Crystal, Method, Remark, Effective work function [eV]
a-HfO2 with a Pd3Ta overlayer, ML-r2SCAN meta-GGA, a learned potential made the glass; this method failed a lab check, 4.31
a-HfO2 with a Mo3Tl overlayer, ML-r2SCAN meta-GGA, a learned potential made the glass; this method failed a lab check, 3.96